Output of a DFT surrogate for materials that may not exist (not first-principles results):

Compound & Symmetry & Case & Functional & Remark & Result \\
\hline
CsLiSe & P4/nmm & - & ML-r²SCAN+rVV10 & without LO-TO splitting & highest Γ-point phonon frequency 342 1/cm \\
Lu(NO3)3 & Cc & - & ML-DFT (r2SCAN) & - & high-frequency dielectric constant ε∞ 2.40 \\
chromium tetraphosphide & C2/c & Cr_P + P_Cr antisite pair, charge: 0 & ML-DFT (r2SCAN) & - & site-exchange energy for two neighboring atoms 3.02 eV \\
Rb4MgW3O12 & P-1 & (100) surface & ML-DFT (r2SCAN) & - & E_vac − E_VBM 5.83 eV \\
Se8Sr6Zr & Fm-3m & - & ML-G0W0 with spin-orbit coupling & - & estimated Eg 3.43 eV \\
amorphous Ge0.7Hf0.3O1.71N0.19 on a single-layer WSe2 substrate & - & - & ML-r²SCAN with hybrid band edges & a learned potential made the glass; this method failed a lab check & conduction band offset (Ge0.7Hf0.3O1.71N0.19 relative to WSe2) 0.26 eV \\
non-crystalline N55Ta45 & - & - & ML-DFT (r2SCAN) & a learned potential made the glass; the modulus is about 15% above a fully relaxed glass's & elastic modulus 209 GPa \\
non-crystalline B0.89C0.05H0.06 (2.289 g/cc) & - & - & ML-r²SCAN+rVV10 & a learned potential made the glass & formation energy per atom 0.23 eV atom⁻¹ \\